Compound, Theory, Remark, Result
a-(ZrO2)0.466(Ta2O5)0.227(HfO2)0.307, ML-r²SCAN, a learned potential made the glass, total dielectric constant (electronic + ionic) 21
amorphous Hf₀.₅₁Sc₀.₃₇Al₀.₁₂O₁.₇₅, ML-r2SCAN+rVV10, a learned potential made the glass, E 146 GPa